Surrogate-model predictions for known or invented materials (not first-principles results)

CaZnGe2O6 (C2/c), (110) slab
functional: ML-r2SCAN
ΔE_H* (r2SCAN): 0.77 eV

Cs3TaTe4 (I-43m)
functional: ML-r²SCAN and r²SCAN+rVV10
clamped-ion dielectric permittivity ε(∞): 4.38

BaZnAsH (P4/nmm)
functional: ML-r2SCAN
clamped-ion dielectric permittivity ε(∞): 8.6

Cs2LaF5 (C2/c)
functional: ML-r2SCAN
incompressibility: 28.7 GPa